Machine-learning estimates, not calculations

With estimated r2SCAN+rVV10, we obtain for the Pt(001)–HfSi2(101) interface (remark: this method has passed no lab check, and failed one on pairs that react) a work of separation of 4.9 J/m². Calculations on a film of TbMg(110) on BAs(110) with estimated r2SCAN+rVV10 (remark: this method failed a lab check: work of separation) yield a work of separation of 2.3 J/m². Calculations on the CuZn(110)–BaO(001) interface with estimated r2SCAN+rVV10 (remark: this method failed a lab check: a work of adhesion's change between two substrates) yield a work of separation of 0.9 J/m². With estimated r2SCAN+rVV10, we obtain for P63/mmc Re(0001) on F-43m ZnSe(111)A (remark: this method failed a lab check: work of separation) a work of separation of 1.4 J/m². With estimated r2SCAN+rVV10, we obtain for Fm-3m LiF(100) on P42/ncm AuBr(001) a work of separation of 0.2 J/m². With estimated r2SCAN+rVV10, we obtain for a film of ZrGe(010) on TaNi2(001) a work of separation of 3.5 J/m². With estimated r2SCAN+rVV10, we obtain for a film of K(111) on Si3Ge(110) [diamond structure (100)] (remark: this method failed a lab check: work of separation) a work of separation of 1.5 J/m². Calculations on a film of TlCl(110) on Cu2ZnGeSe4(001) with estimated r2SCAN+rVV10 yield a work of separation of 0.5 J/m². Calculations on Pm-3m Ti3AlC(100) on Fm-3m LaS(100) with estimated r2SCAN+rVV10 yield a work of separation of 2.1 J/m². Calculations on Fd-3m YIr2(110) on P-62m TaN(10-11) with estimated r2SCAN+rVV10 yield a work of separation of 3.6 J/m². Calculations on a film of K(100) on Ti5Te4(110) with estimated r2SCAN+rVV10 yield a work of separation of 0.5 J/m². With estimated r2SCAN+rVV10, we obtain for a film of RuS2(100) on AgLaOS(001) a work of separation of 1.1 J/m².